Estimated by a model fitted to DFT

rhombohedral Ti<sub>5</sub>Al<sub>2</sub>C<sub>3</sub>(0001) on top of cubic TbTe(100)
functional: ML-predicted r2SCAN+rVV10
separation work: 2.14 J m⁻²

cubic LaMg(100) on top of cubic CoAl<sub>2</sub>O<sub>4</sub>(100)
functional: ML-predicted r2SCAN+rVV10
remark: this method failed a lab check: work of separation
separation work: 3.47 J m⁻²